ML-r2SCAN+rVV10 gives Rh(001) on top of KCl(001) (remark: this method failed a lab check) a W_adh (upper limit 2 × metal surface energy) of 0.58 J/m². ML-r2SCAN+rVV10 predicts that Co(0001) on top of brookite-type TiO2(001) (remark: this method failed a lab check) has a W_adh (upper limit 2 × metal surface energy) of 1.38 J/m². ML-r2SCAN+rVV10 predicts that V(110) on top of Li2CO3(001) (remark: this method failed a lab check) has a W_adh (upper limit 2 × metal surface energy) of 0.68 J/m². ML-r2SCAN+rVV10 gives V(110) on NiSi(210) (MnP structure) (remark: this method failed a lab check) a W_adh (upper limit 2 × metal surface energy) of 4.32 J/m². ML-r2SCAN+rVV10 gives Ce(001) on HfGeO4(001) (scheelite structure) (remark: this method failed a lab check) a W_adh (upper limit 2 × metal surface energy) of 2.12 J/m². ML-r2SCAN+rVV10 gives Ca(001) on top of OsB2(210) (remark: this method failed a lab check) a W_adh (upper limit 2 × metal surface energy) of 1.09 J/m². ML-r2SCAN+rVV10 predicts that Sb(0001) on top of ZnO(11−20) (remark: this method failed a lab check) has a W_adh (upper limit 2 × metal surface energy) of 0.53 J/m². ML-r2SCAN+rVV10 predicts that W(110) on NbO(110) (niobium monoxide structure) (remark: this method failed a lab check) has a W_adh (upper limit 2 × metal surface energy) of 3.86 J/m².